Properties predicted by machine learning

Compound; Method; Remark; Static dielectric constant
a-Si₀.₈₅Li₀.₁₅Ox; ML-DFT (r2SCAN); a learned potential made the glass; 4.5
amorphous Al52Hf35Ca13 oxide; ML-DFT (r2SCAN); a learned potential made the glass; 13